# Estimates from a network trained on simulations for known or invented materials (not calculations)

1. MgAlS2 [Cc]: ML-r2SCAN piezoelectric coefficient d33 maximized over crystal orientation 7.3 pC/N
2. Li3GaGeSe5 [Pna21]: ML-r2SCAN piezoelectric coefficient d33 maximized over crystal orientation 3.9 pC/N